Properties predicted by machine learning for known or invented materials (not first-principles results).

crystal	symmetry	system	theory	result
orthorhombic CsCa2I5	No. 63	temperature: 300	ML-DFT (r2SCAN)	isotopically pure average lattice thermal conductivity at 300 K (r2SCAN, BTE) 0.4 W/m-K
Mg3ScZn4Ni8	P4/mmm	-	ML-DFT (r2SCAN)	K0 129 GPa